These calculated values have been blurred a little, so none is exact

{"compound": "4H-carborundum", "space_group": "P63mc", "system": "substitutional Sc impurity at the Si site paired with a substitutional N impurity at the C site", "method": "approximate HSE06", "complex binding energy for Fermi level at the conduction band minimum (> 0 is attractive) [eV]": 1.49}
{"compound": "hafnium zirconate (HfZrO4)", "space_group": "Pc", "system": "Zr vacancy paired with a substitutional F impurity at the O site, ordered alloy phase", "method": "approximate HSE06", "remark": "the host may rearrange around F_O–v_Zr(0); F_O–v_Zr can rearrange into a lower defect; v_Zr(0) can rearrange into a lower defect; the host may rearrange around v_Zr(0); v_Zr can rearrange into a lower defect", "complex binding energy for neutral defects (> 0 is attractive) [eV]": 4.85}
{"compound": "indium gallium zinc oxide (InGaZnO4)", "space_group": "P2/m", "system": "Zn vacancy paired with a substitutional N impurity at the O site, ordered alloy phase", "method": "approximate HSE06", "remark": "the host may rearrange around N_O–v_Zn(+5); N_O–v_Zn(+5) may not be converged; N_O–v_Zn can rearrange into a lower defect; N_O(+4) may not be converged; the host may rearrange around v_Zn(+1); a lower state of v_Zn(+1) may be missing", "complex binding energy for (N_{O}–V_{Zn}) (q = +5) from N_{O} (q = +4) + V_{Zn} (q = +1) (> 0 is attractive) [eV]": 3.65}
{"compound": "gallium mononitride (GaN)", "system": "Ga vacancy paired with a substitutional Zn impurity at the Ga site", "method": "approximate HSE06", "remark": "Zn_Ga–v_Ga(+1) can rearrange into a lower defect; the host may rearrange around Zn_Ga–v_Ga(+1); Zn_Ga–v_Ga can rearrange into a lower defect", "complex binding energy for (Zn_{Ga}–V_{Ga}) (q = +1) from Zn_{Ga} (q = 0) + V_{Ga} (q = +1) (> 0 is attractive) [eV]": 1.77}
{"compound": "monoclinic HfO2", "space_group": "P21/c", "system": "Ba on Hf's site next to a vacancy of O", "method": "approximate HSE06", "complex binding energy for (Ba_{Hf}–V_{O}) (q = -1) from Ba_{Hf} (q = -2) + V_{O} (q = +1) (> 0 is attractive) [eV]": 2.11}
{"compound": "bixbyite diindium trioxide", "space_group": "Ia-3", "system": "substitutional Si impurity at the In site paired with a substitutional Hf impurity at the In site", "method": "approximate HSE06", "complex binding energy for (Hf_{In}–Si_{In}) (q = +2) from Hf_{In} (q = +1) + Si_{In} (q = +1) (> 0 is attractive) [eV]": -0.14}
{"compound": "gallium monoarsenide (GaAs)", "system": "Ga vacancy paired with a substitutional Si impurity at the Ga site", "method": "approximate HSE06", "remark": "v_Ga can rearrange into a lower defect", "complex binding energy for (Si_{Ga}–V_{Ga}) (q = 0) from Si_{Ga} (q = +1) + V_{Ga} (q = -1) (> 0 is attractive) [eV]": 0.5}
{"compound": "α-quartz silicon(IV) oxide", "space_group": "P3221", "system": "H interstitial paired with a substitutional F impurity at the O site", "method": "approximate HSE06", "complex binding energy for (F_{O}–H_{i}) (q = -2) from F_{O} (q = -1) + H_{i} (q = -1) (> 0 is attractive) [eV]": -0.4}
{"compound": "aluminium nitride (AlN)", "system": "H interstitial paired with a substitutional Li impurity at the Al site", "method": "approximate HSE06", "complex binding energy for (Li_{Al}–H_{i}) (q = +1) from Li_{Al} (q = 0) + H_{i} (q = +1) (> 0 is attractive) [eV]": 1.57}
{"compound": "β-trisilicon tetranitride", "system": "substitutional C impurity at the Si site paired with a substitutional C impurity at the Si site", "method": "approximate HSE06", "remark": "C_Si–C_Si(-4) may not be converged; C_Si(-4) can rearrange into a lower defect; some electrons of C_Si(-4) may be the host's own; C_Si(-4) may not be converged", "complex binding energy for Fermi level at the conduction band minimum (> 0 is attractive) [eV]": -0.47}
{"compound": "alpha-aluminum(III) oxide", "space_group": "R-3c", "system": "substitutional Y impurity at the Al site paired with a substitutional Si impurity at the Al site", "method": "approximate HSE06", "complex binding energy for (Si_{Al}–Y_{Al}) (q = -1) from Si_{Al} (q = -1) + Y_{Al} (q = 0) (> 0 is attractive) [eV]": 0.8}
{"compound": "germanium (Ge)", "system": "substitutional P atom paired with a substitutional P atom", "method": "approximate HSE06", "complex binding energy for (P_{Ge}–P_{Ge}) (q = +1) from P_{Ge} (q = +1) + P_{Ge} (q = +1) + e⁻ (> 0 is attractive) [eV]": -0.54}
{"compound": "zinc-blende ZnS", "space_group": "F-43m", "system": "vacancy of Zn next to a vacancy of Zn", "method": "approximate HSE06", "remark": "v_Zn–v_Zn can rearrange into a lower defect", "complex binding energy for Fermi level in the middle of the gap (> 0 is attractive) [eV]": -0.78}
{"compound": "molybdenite (moly disulfide)", "space_group": "P63/mmc", "system": "substitutional Se impurity at the S site paired with a substitutional C impurity at the S site", "method": "approximate HSE06", "remark": "C_S–Se_S(-2) has its parts in two layers", "complex binding energy for (C_{S}–Se_{S}) (q = -2) from C_{S} (q = -2) + Se_{S} (q = 0) (> 0 is attractive) [eV]": -0.19}
{"compound": "monoclinic ZrO2", "space_group": "P21/c", "system": "F on O's site next to interstitial F", "method": "approximate HSE06", "remark": "F_O–F_i can rearrange into a lower defect; the host may rearrange around F_i(0); F_i can rearrange into a lower defect", "complex binding energy for (F_{O}–F_{i}) (q = +1) from F_{O} (q = +1) + F_{i} (q = 0) (> 0 is attractive) [eV]": 0.24}
{"compound": "elemental silicon (Si)", "system": "C interstitial paired with a substitutional N atom", "method": "approximate HSE06", "complex binding energy for (N_{Si}–C_{i}) (q = 0) from N_{Si} (q = 0) + C_{i} (q = 0) (> 0 is attractive) [eV]": 2.93}
{"compound": "hexagonal boron nitride", "system": "substitutional Si impurity at the B site paired with a substitutional C impurity at the B site", "method": "approximate HSE06", "complex binding energy for (C_{B}–Si_{B}) (q = +2) from C_{B} (q = +1) + Si_{B} (q = +1) (> 0 is attractive) [eV]": -0.43}
{"compound": "2H-WSe2", "space_group": "P63/mmc", "system": "Cl on Se's site next to a vacancy of W", "method": "approximate HSE06", "complex binding energy for (Cl_{Se}–V_{W}) (q = -1) from Cl_{Se} (q = +1) + V_{W} (q = -2) (> 0 is attractive) [eV]": 2.33}
{"compound": "CuAu-type GaInAs2", "system": "substitutional Si impurity at the In site paired with a substitutional C impurity at the As site, ordered alloy phase", "method": "approximate HSE06", "remark": "C_As–Si_In(0) can rearrange into a lower defect", "complex binding energy for neutral defects (> 0 is attractive) [eV]": 0.84}
{"compound": "zinc monoxide (ZnO)", "system": "substitutional Sn impurity at the Zn site paired with a substitutional Cl impurity at the O site", "method": "approximate HSE06", "complex binding energy for Fermi level in the middle of the gap (> 0 is attractive) [eV]": -1.48}
{"compound": "anatase titanium(IV) oxide", "space_group": "I41/amd", "system": "H interstitial paired with a substitutional Y impurity at the Ti site", "method": "approximate HSE06", "complex binding energy for Fermi level at the conduction band minimum (> 0 is attractive) [eV]": 0.44}
{"compound": "ZnTe", "space_group": "F-43m", "system": "vacancy of Te next to a vacancy of Te", "method": "approximate HSE06", "remark": "v_Te–v_Te can rearrange into a lower defect; v_Te can rearrange into a lower defect", "complex binding energy for neutral defects (> 0 is attractive) [eV]": 0.41}
{"compound": "cubic diamond (carbon)", "system": "substitutional O atom paired with a substitutional B atom", "method": "approximate HSE06", "complex binding energy for (B_{C}–O_{C}) (q = +1) from B_{C} (q = -1) + O_{C} (q = +2) (> 0 is attractive) [eV]": 3.84}
{"compound": "MgO", "space_group": "Fm-3m", "system": "Ga on Mg's site next to a vacancy of Mg", "method": "approximate HSE06", "complex binding energy for neutral defects (> 0 is attractive) [eV]": 6.04}